Approximate values from a learned model (not calculations).

When the O3 Rb1 Sn1(100) surface in P-1 is calculated with ML-r2SCAN+rVV10, the E_surf is 0.41 J m-2. When the Ga4 In2 Mo1 N12 W2(11-20) surface in P3m1 is calculated with ML-DFT-r2SCAN, the E_surf is 1.66 J m-2. We ran ML-DFT-r2SCAN on the Ru1 Si3 Tb1(131) surface in Cmmm and found that its E_surf is 1.47 J m-2. We ran ML-DFT-r2SCAN on the C5 Hf1 Ti4(112) surface in I4/mmm and found that its E_surf is 2.16 J m-2. We ran ML-DFT-r2SCAN on the (11-1) surface of Ge5Si3O16 in C2 and found that its E_surf is 1.11 J m-2. When the Na1 O3 Ta1(01-15) surface in R3c is calculated with ML-r2SCAN+rVV10, the E_surf is 1.50 J m-2. When the Cl4 K1 Tl1 Zn1(20-1) surface in P2₁/m is calculated with ML-r2SCAN+rVV10, the E_surf is 0.22 J m-2. When the Fe1 Ni1 S2(111) surface in C2/m is calculated with ML-DFT-r2SCAN, the E_surf is 0.44 J m-2. We ran ML-DFT-r2SCAN on the Fe11 Os1 Si24(100) surface in C2 and found that its E_surf is 1.91 J m-2. We ran ML-DFT-r2SCAN on the O19 Ru4 Ti2 Tl4(10-11) surface in R3 and found that its E_surf is 0.80 J m-2. When the (110) surface of SrV2O6 in C2/m is calculated with ML-DFT-r2SCAN, the E_surf is 0.48 J m-2. When the Ga3 Mg3 N5(10-1) surface in P-1 is calculated with ML-DFT (LDA), the E_surf is 1.32 J m-2.